Formula	Symmetry	Case	Theory	Remark	Formation energy with Fermi level at valence band top (charge +2) [eV]
scheelite-type NaSmW2O8	I-4	V_Na, defect formation energy minimized over growth conditions	ML-r2SCAN with HSE06 band edges	further charges may be stable	1.05
BaPbF6	R-3	Se_F, defect formation energy minimized over growth conditions	ML-r2SCAN with HSE06 band edges	further charges may be stable	0.05
Mg23ON15H	C2	Ni_H, defect formation energy minimized over growth conditions	ML-r2SCAN with HSE06 band edges	further charges may be stable	-0.48
MgGeN2	Pna21	P_N, defect formation energy minimized over growth conditions	ML-r2SCAN with HSE06 band edges	further charges may be stable	1.38
YNbO4	C2/c	Mg_Y, defect formation energy minimized over growth conditions	ML-r2SCAN with HSE06 band edges	further charges may be stable	0.52
Cu6Mg3Sn3Se4S8	Cm	V_Sn, defect formation energy minimized over growth conditions	ML-r2SCAN with HSE06 band edges	further charges may be stable	2.72
MgAl2C2	P-3m1	Ti_Mg, defect formation energy minimized over growth conditions	ML-r2SCAN with HSE06 band edges	further charges may be stable	-0.44
Al2S3	I41/amd	V_S, defect formation energy minimized over growth conditions	ML-r2SCAN with HSE06 band edges	further charges may be stable	-2.08